Learned estimates of DFT results for possibly hypothetical materials:

* Ge$_{0.19}$As$_{0.5}$Te$_{0.31}$ glass: ML-r2SCAN+rVV10 (remark: a learned potential made the glass) tensile modulus 26.1 GPa
* amorphous Ge81Ga19 oxide: ML-r2SCAN+rVV10 (remark: a learned potential made the glass) tensile modulus 47.9 GPa
* amorphous La75Si13Ti12 oxide: ML-r2SCAN+rVV10 (remark: a learned potential made the glass) tensile modulus 82 GPa
* amorphous P48Hf29C23 oxide: ML-r2SCAN+rVV10 (remark: a learned potential made the glass) tensile modulus 61 GPa
* amorphous 90.7SiO2·5.5Al2O3·3.8P2O5: ML-r2SCAN+rVV10 (remark: a learned potential made the glass) tensile modulus 68 GPa
* amorphous Si57Ti16B15Zr12 oxide: ML-r2SCAN+rVV10 (remark: a learned potential made the glass) tensile modulus 60 GPa
* amorphous Al71Zn13La12P4 oxide: ML-r2SCAN+rVV10 (remark: a learned potential made the glass) tensile modulus 120 GPa
* In$_{0.13}$Sb$_{0.4}$Te$_{0.47}$ glass: ML-r2SCAN+rVV10 (remark: a learned potential made the glass) tensile modulus 24.6 GPa
* Mg$_{0.37}$Sn$_{0.24}$Se$_{0.39}$ glass: ML-r2SCAN+rVV10 (remark: a learned potential made the glass) tensile modulus 43.9 GPa
* Sn$_{0.8}$Ga$_{0.11}$Si$_{0.09}$O$_{1.945}$ glass: ML-r2SCAN+rVV10 (remark: a learned potential made the glass) tensile modulus 121 GPa
* Zn$_{0.54}$La$_{0.39}$Mg$_{0.07}$O$_{1.195}$ glass: ML-r2SCAN+rVV10 (remark: a learned potential made the glass) tensile modulus 81 GPa
* In$_{0.56}$Ta$_{0.44}$O$_{1.94}$ glass: ML-r2SCAN+rVV10 (remark: a learned potential made the glass) tensile modulus 102 GPa